All results below come from a machine-learned surrogate that estimates what the named method would give; none is a calculation or measurement. Some random noise has been added.

The estimated r2SCAN+rVV10 functional places the separation energy per unit area (after relaxation, impurity kept on the side that minimizes the energy) for Si-ended V3Si(111) (A15 structure) coated with Ag(111), with an amount of F equivalent to 0.38 ML at the boundary (remark: this method has passed no lab check, and failed one on pairs that react) at 1.0 J/m2.
Modelling a layer of Zn(0001) on a substrate of Ti-ended 211 MAX-type Ti2AlC(0001) with 7.1e14 atoms/cm² of Cl sandwiched between them (remark: this method has passed no lab check, and failed one on pairs that react) with estimated r2SCAN+rVV10, one finds that the relaxed work of separation is 0.4 J/m2.
[estimated r2SCAN+rVV10] The relaxed work of separation (impurity left on the energetically preferred surface) for Ru(0001) on CrB-type TaB(111) with Cr at a dose of 1.1e15 cm^-2 where the two meet (remark: this method has passed no lab check, and failed one on pairs that react) is about 5.80 J/m².
For the Pt(001)/PtCoO2(01-12) (delafossite structure) stack with N at 11.6 atoms per nm² between the layers (remark: not checked against measurements), the estimated r2SCAN separation energy per unit area (after relaxation, impurity kept on the side that minimizes the energy) is 0.3 J/m2.
Property: relaxed work of separation; system: Na(110) deposited over Cl at a coverage of 2/3 ML on fluorite-type SrF2(111) (remark: not checked against measurements); estimated r2SCAN value: 0.44 J/m2.
Estimated r2SCAN | an overlayer of Mo(110) on A-type sesquioxide-type La2O3(0001) with N at 1/2 monolayer coverage at the buried interface (remark: not checked against measurements) | relaxed separation energy per unit area | 1.15 J/m2
